| Formula | Symmetry | Case | Functional | Remark | Result |
|---|---|---|---|---|---|
| Al5Sb3Te3 | Pmm2 | neutral Al vacancy, Al-rich | ML-r²SCAN | - | defect formation energy 2.07 eV |
| trigonal Mg2Sc7Al2InO17 | P321, #150 | In self-interstitial (In_i) | ML-HSE | further charges may be stable | (+/0) CTL above the VBM 4.97 eV |
| monoclinic NaNi2O4 | P2_1/m, #11 | - | ML-r²SCAN+U | without LO-TO splitting | top zone-centre optical mode 661 1/cm |
| crystalline WZrC2/a-Al2O3 gate stack | - | - | ML-r²SCAN | a learned potential made the glass | unrelaxed work of separation 1.44 J m⁻² |